an ML model of a learned potential predicts that amorphous Ga23As17Si7S53 has a ρ of 3.10 g/cm3.